Estimates for ideal, clean interfaces

ML-predicted r²SCAN+rVV10 gives GaAs(100) on top of ZnIn$_2$Se$_4$(001) a work per unit area to separate the interface into two free surfaces of 1.93 J/m². ML-predicted r²SCAN+rVV10 gives Fm-3m Al(111) on P4132 Mo3Al2C(110) a work per unit area to separate the interface into two free surfaces of 3.24 J/m². ML-predicted r²SCAN+rVV10 gives CoSi$_2$(111) on top of MoP(10-11) a work per unit area to separate the interface into two free surfaces of 3.14 J/m². ML-predicted r²SCAN+rVV10 gives In$_4$Se$_3$(010) on top of SrHfO$_3$(010) a work per unit area to separate the interface into two free surfaces of 0.44 J/m². ML-predicted r²SCAN+rVV10 gives Fe$_3$Al(100) on top of TiNiSn(100) (remark: this method failed a lab check: work of separation) a work per unit area to separate the interface into two free surfaces of 3.43 J/m². ML-predicted r²SCAN+rVV10 gives Cu$_2$SnTe$_3$(010) on top of hexagonal Co(10-11) a work per unit area to separate the interface into two free surfaces of 1.76 J/m². ML-predicted r²SCAN+rVV10 gives Mo$_3$Ga(110) on top of FePt(101) a work per unit area to separate the interface into two free surfaces of 4.17 J/m². ML-predicted r²SCAN+rVV10 predicts that SrGa$_2$Te$_4$(110) on top of Ca$_3$SiO(110) has a work per unit area to separate the interface into two free surfaces of 1.54 J/m². ML-predicted r²SCAN+rVV10 predicts that the Zr(0001)/polar orthorhombic hafnia-structured HfO$_2$(110) interface (remark: this method failed a lab check: a work of adhesion's change between two substrates) has a reversible work per unit area to separate the interface into two free surfaces of 2.43 J/m². ML-predicted r²SCAN+rVV10 predicts that NaBr(100) on top of SrF$_2$(110) has a work per unit area to separate the interface into two free surfaces of 0.33 J/m². ML-predicted r²SCAN+rVV10 predicts that CoAl(110) on B-ended MgB2(0001) (aluminium diboride structure) (remark: this method has passed no lab check, and failed one on pairs that react) has a reversible work per unit area to separate the interface into two free surfaces of 4.77 J/m². ML-predicted r²SCAN+rVV10 predicts that the Pb(001)/RuB$_2$(210) interface (remark: this method has passed no lab check, and failed one on pairs that react) has a reversible work per unit area to separate the interface into two free surfaces of 1.51 J/m². ML-predicted r²SCAN+rVV10 predicts that R-3m GeSb2Te4(0001) on Pmn21 Cu3AsS4(010) has a work per unit area to separate the interface into two free surfaces of 0.32 J/m². ML-predicted r²SCAN+rVV10 gives TaB$_2$(0001) on top of V(100) a work per unit area to separate the interface into two free surfaces of 6.2 J/m². ML-predicted r²SCAN+rVV10 predicts that Ti$_2$C(111) on top of Nb$_2$AlC(0001) has a work per unit area to separate the interface into two free surfaces of 5.76 J/m². ML-predicted r²SCAN+rVV10 predicts that the Hf(0001)/HfC(001) interface (remark: this method has passed no lab check, and failed one on pairs that react) has a reversible work per unit area to separate the interface into two free surfaces of 3.13 J/m². ML-predicted r²SCAN+rVV10 gives P63/mmc Hf(10-10) on P6/mmm LaZn5(11-21) a work per unit area to separate the interface into two free surfaces of 3.11 J/m². ML-predicted r²SCAN+rVV10 gives Na(110) on top of RuAl(100) a work per unit area to separate the interface into two free surfaces of 1.76 J/m². ML-predicted r²SCAN+rVV10 gives P-3m1 Er2O2Se(0001) on Cmcm La3TaO7(110) a work per unit area to separate the interface into two free surfaces of 1.18 J/m². ML-predicted r²SCAN+rVV10 predicts that Ta$_5$B$_6$(111) on top of Nb$_2$B$_3$(010) has a work per unit area to separate the interface into two free surfaces of 5.13 J/m². ML-predicted r²SCAN+rVV10 predicts that Pca21 Bi2MoO6(120) on F-43m AlAs(110) has a work per unit area to separate the interface into two free surfaces of 1.06 J/m². ML-predicted r²SCAN+rVV10 predicts that Sm(0001) on top of ZrTe$_2$(0001) has a work per unit area to separate the interface into two free surfaces of 1.66 J/m². ML-predicted r²SCAN+rVV10 predicts that ZnGeN$_2$(010) on top of CaGeN$_2$(110) has a work per unit area to separate the interface into two free surfaces of 1.13 J/m². ML-predicted r²SCAN+rVV10 gives CrO$_2$(100) on top of TiSe(10-10) a work per unit area to separate the interface into two free surfaces of 2.24 J/m².